| Compound | Symmetry | System | Functional | Depth of the deepest CTL from the closest band edge [eV] |
|---|---|---|---|---|
| ordered Cs₄Zn₀.₅Cd₀.₅Bi₂ | R3̄m | H interstitial (Hᵢ) | ML-r²SCAN+rVV10, against HSE06's band edges | 0.324 |
| ordered In₀.₅Al₀.₅N | P4̄m2 | Zn interstitial (Znᵢ) | ML-r²SCAN, against HSE06's band edges | 0.369 |
| Ag2ZnSiSe3Te | C2 | Ge on Te's site | ML-r²SCAN+rVV10, against HSE06's band edges | 0.52 |
| Sc3GaO6 | R-3 | Pt on Sc's site | ML-r²SCAN, against HSE06's band edges | 2.96 |